# Learned estimates of DFT results for known or invented materials (not first-principles results)

ML-DFT (r2SCAN) predicts that NiPt3O4 [P2/m] has an electrical resistivity at 300 K of 6 μΩ·cm.
ML-DFT (r2SCAN) predicts that Rh6MoV [P4/mmm] has an electrical resistivity at 300 K of 13 μΩ·cm.
ML-DFT (r2SCAN) gives Sc4GeO3 [Pm-3m] an electrical resistivity at 300 K of 39 μΩ·cm.
ML-DFT (PBEsol) gives Cu9Zn6Ge5O20 [P-3m1] an electrical resistivity at 300 K of 36 μΩ·cm.
ML-DFT (PBEsol) gives Sn5HfU3 [P63/mcm] an electrical resistivity at 300 K of 85 μΩ·cm.
ML-PBEsol + spin-orbit coupling gives ZnHf5Sb3 [P63/mcm] an electrical resistivity at 300 K of 55 μΩ·cm.
ML-DFT (r2SCAN) gives NaCaTa2O6 [R-3] an electrical resistivity at 300 K of 32 μΩ·cm.
ML-PBEsol + spin-orbit coupling predicts that SnGe2IrO2 [P-3] has an electrical resistivity at 300 K of 41 μΩ·cm.
ML-PBEsol + spin-orbit coupling gives ordered Mo0.125W0.875 [P4/mmm] an electrical resistivity at 300 K of 6 μΩ·cm.
ML-DFT (r2SCAN) predicts that Sb4AsTe7 [P-3m1] has an electrical resistivity at 300 K of 122 μΩ·cm.
ML-DFT (r2SCAN) gives Sn7GaV14Nb10H2 [Cmmm] an electrical resistivity at 300 K of 132 μΩ·cm.
ML-DFT (r2SCAN) gives Tb2RhPd [P21/m] an electrical resistivity at 300 K of 17 μΩ·cm.